Machine-learning estimates for known or invented materials.

formula	space group	case	theory	remark	transition level above valence band (0/-1) [eV]
Mn3 O18 Te3 Y2	R$\bar{3}$c	point defect v$_{Mn}$	ML-hybrid DFT (HSE06)	further charges may be stable	1.99
half-Heusler LiAlSi	-	point defect v$_{Li}$	ML-r2SCAN with HSE06 band edges	further charges may be stable	0.00
strontium molybdenum oxide SrMoO$_4$	I4$_1$/a	point defect Sr$_{Mo}$	ML-DD-RSH-CAM	further charges may be stable	3.50
Se2 Sr1 Te1	Pmn2$_1$	point defect Li$_{Sr}$	ML-hybrid DFT (HSE06)	further charges may be stable	0.10
strontium tin sulfide Sr$_2$SnS$_4$	Pnma	point defect v$_{Sn}$	ML-hybrid DFT (HSE06)	further charges may be stable	2.53
zinc tungsten oxide Zn$_2$WO$_4$	C2/c	point defect H$_{i}$	ML-hybrid DFT (HSE06)	further charges may be stable	1.46
Mg2 P4 Si1 Sn1	I$\bar{4}$	point defect Cd$_{Mg}$	ML-r2SCAN with HSE06 band edges	further charges may be stable	2.58
CaFe4V2O12	P63/mmc	V on Ca's site	ML-r2SCAN with HSE06 band edges	further charges may be stable	2.95
Al2 Ge4 O11	P$\bar{1}$	point defect O$_{i}$	ML-r2SCAN+rVV10 with HSE06 band edges	further charges may be stable	2.17
Ca5 N6 Si2	C2/m	point defect Al$_{Si}$	ML-r2SCAN with HSE06 band edges	further charges may be stable	0.53
silver chromium oxide AgCrO$_2$	Pna2$_1$	point defect O$_{i}$	ML-r2SCAN with HSE06 band edges	further charges may be stable	1.26
As4 Cd1 Ge2 Mg1	I$\bar{4}$	point defect Al$_{Ge}$	ML-r2SCAN+rVV10 with HSE06 band edges	further charges may be stable	0.00